Within ML-r2SCAN with HSE06 band edges, a LuB2/BeTe(001) Schottky contact (remark: this method failed a lab check) is found to have an electron Schottky barrier of 1.22 eV.

Within ML-r2SCAN with HSE06 band edges, RhPb on Ge(001) (remark: this method failed a lab check) is found to have an electron Schottky barrier of 0.65 eV.

a Pt3Pb/H-terminated diamond(001) Schottky contact was studied in ML-r2SCAN with HSE06 band edges (remark: this method failed a lab check), where its electron Schottky barrier equals 4.77 eV.

a ZrNi/InAs(001) Schottky contact was studied in ML-r2SCAN with HSE06 band edges (remark: this method failed a lab check), where its electron Schottky barrier equals -0.45 eV.

Within ML-r2SCAN with HSE06 band edges, a MoP/4H-SiC(000-1) Schottky contact (remark: this method failed a lab check) is found to have an electron Schottky barrier of 0.93 eV.

Within ML-r2SCAN with HSE06 band edges, a PdIn/ZnO(000-1) Schottky contact (remark: this method failed a lab check) is found to have an electron Schottky barrier of 0.43 eV.

Within ML-r2SCAN with HSE06 band edges, a PtGa2/InAlAs2(001) Schottky contact (remark: this method failed a lab check) is found to have an electron Schottky barrier of 0.66 eV.

a TiC/AlGaN2(10-10) Schottky contact was studied in ML-r2SCAN with HSE06 band edges (remark: this method failed a lab check), where its electron Schottky barrier equals 1.48 eV.

Within ML-r2SCAN with HSE06 band edges, a MgCu2/Si(001) Schottky contact (remark: this method failed a lab check) is found to have an electron Schottky barrier of 0.38 eV.

Within ML-r2SCAN with HSE06 band edges, a PdCu3/H-terminated diamond(001) Schottky contact (remark: this method failed a lab check) is found to have an electron Schottky barrier of 4.89 eV.

Within ML-r2SCAN with HSE06 band edges, a PtCoO2/diamond(110) Schottky contact (remark: this method failed a lab check) is found to have an electron Schottky barrier of 3.48 eV.

a Mo3P/β-Ga2O3(100) Schottky contact was studied in ML-r2SCAN with HSE06 band edges (remark: this method failed a lab check), where its electron Schottky barrier equals 0.46 eV.

Within ML-r2SCAN with HSE06 band edges, a SrVO3/GaN(10-10) Schottky contact (remark: this method failed a lab check) is found to have an electron Schottky barrier of 1.06 eV.

a Zr2Pd/AlAs(001) Schottky contact was studied in ML-r2SCAN with HSE06 band edges (remark: this method failed a lab check), where its electron Schottky barrier equals 0.64 eV.

Within ML-r2SCAN with HSE06 band edges, a ZrOs2/H-terminated diamond(110) Schottky contact (remark: this method failed a lab check) is found to have an electron Schottky barrier of 4.34 eV.

Within ML-r2SCAN with HSE06 band edges, a MoIr3/AlAs(001) Schottky contact (remark: this method failed a lab check) is found to have an electron Schottky barrier of 0.90 eV.

Within ML-r2SCAN with HSE06 band edges, a ScIn3/H-terminated diamond(111) Schottky contact (remark: this method failed a lab check) is found to have an electron Schottky barrier of 4.72 eV.

Within ML-r2SCAN with HSE06 band edges, an YIn3/AlP(001) Schottky contact (remark: this method failed a lab check) is found to have an electron Schottky barrier of 0.34 eV.

Within ML-r2SCAN with HSE06 band edges, a LaIr5/3C-SiC(110) Schottky contact (remark: this method failed a lab check) is found to have an electron Schottky barrier of 0.54 eV.

Ca2N on SiGe(110) was studied in ML-r2SCAN with HSE06 band edges (remark: this method failed a lab check), where its electron Schottky barrier equals 0.75 eV.

Within ML-r2SCAN with HSE06 band edges, a TiSe/SiGe(110) Schottky contact (remark: this method failed a lab check) is found to have an electron Schottky barrier of 0.72 eV.

a TaGe2/ZnO(000-1) Schottky contact was studied in ML-r2SCAN with HSE06 band edges (remark: this method failed a lab check), where its electron Schottky barrier equals 0.27 eV.

a Ni3B/β-Ga2O3(010) Schottky contact was studied in ML-r2SCAN with HSE06 band edges (remark: this method failed a lab check), where its electron Schottky barrier equals 0.69 eV.

Within ML-r2SCAN with HSE06 band edges, a MoIr/Ga2AsP(001) Schottky contact (remark: this method failed a lab check) is found to have an electron Schottky barrier of 1.01 eV.